# Output of a DFT surrogate for known or invented materials (not calculations)

ML-r2SCAN+rVV10 run on monoclinic ZrTcO4 (001) [C2/c] finished: surface formation energy = 1.7 J/m2